Surrogate-model predictions

formula & space group & system & method & remark & result \\
\hline
wurtzite GaN & - & Fe_i defect and Mn at a site normally held by Ga side by side & ML-estimated HSE06 & shallow levels aren't counted & +1/0 ionization level above the VBM 1.36 eV \\
3C-SiC & F-43m & Sn_Si-Li_i pair & ML-HSE06 & - & binding energy of the neutral pair 0.13 eV \\
crystalline InGaZnO4, with Ga and Zn ordered in rows & - & As_O substitution next to an O_i interstitial & estimated HSE06 & shallow levels aren't counted & +5/+3 ionization level above the VBM 0.45 eV \\
polar orthorhombic HfO2 & - & W substituting for Hf as a nearest neighbour of Be on the Hf sublattice & estimated HSE06 & shallow levels aren't counted & thermodynamic charge transition level (-6/-8) from the valence band 5.99 eV \\